Predictions of a model fitted to DFT (not calculations):

Compound	Space group	Theory	Result
1L-MoSSe (Se side down) in contact with vanadium diselenide	-	ML-r²SCAN+rVV10	energy per unit area to separate the interface into unrelaxed slabs 0.3 J m-2
K2Pd3SnS6	Fdd2	ML-r²SCAN+rVV10	compression modulus 28 GPa